Predictions of a model fitted to DFT for real and hypothetical materials (not first-principles results):

Nb3Ga2 on ZnSe(001) by ML-r2SCAN with HSE06 band edges (remark: this method failed a lab check) => electron barrier 1.2 eV
Ta(110) on a Si-ended X1 oxyorthosilicate-type La2SiO5(010) substrate by ML-r2SCAN+rVV10 (remark: this method failed a lab check) => work of separation 1.4 J/m²
Bi2AlSe4I [C2/m] by ML-r2SCAN+rVV10 => mean electron effective mass 0.3 electron masses
Ba2Tl3AgF9 [R3] by ML-PBEsol+U => static dielectric constant 18
a-As–Sb–Te (14 at.% As, 31 at.% Sb and 55 at.% Te) by an ML model of a learned potential => density 5.9 g/cm³
SrCu2S2 [P-3m1], V_{S}[0] defect, S-rich by ML-HSE06+D3 => formation energy 3.5 eV
CsRaMnO4 [Pnma] by ML-HSE06 hybrid DFT => estimated band gap 3.6 eV
SrTa8O14 [Pbam] by ML-r2SCAN meta-GGA => shear modulus 121 GPa
Rb2MgBeCu2S4 [P-1] by ML-r2SCAN+rVV10 => formation energy -1.1 eV per atom
Pt2Sb3 [P63/mmc], (10-12) surface by ML-r2SCAN meta-GGA => work function 4.6 eV
Ca2Pt4ZnGa3 [P-4m2] by ML-r2SCAN meta-GGA => bulk modulus 115 GPa
K(110) on MgTiO3(10−14) (ilmenite structure) by ML-r2SCAN+rVV10 (remark: this method failed a lab check) => work of separation 0.6 J/m²
AlGeAs [P3m1] by ML-r2SCAN meta-GGA => hole mass 0.4 m_e
Ag [Fm-3m], dilute Ta impurity by ML-r2SCAN meta-GGA => heat of solution from its element 2.2 eV
a-B0.9Si0.1O1.13N0.28/GaN by ML-r2SCAN with hybrid band edges (remark: a learned potential made the glass; this method failed a lab check) => electron barrier 4.4 eV
amorphous bismuth aluminum oxide (Al/(Bi+Al) = 0.2) by ML-r2SCAN+rVV10 (remark: a learned potential made the glass) => Young's modulus 49 GPa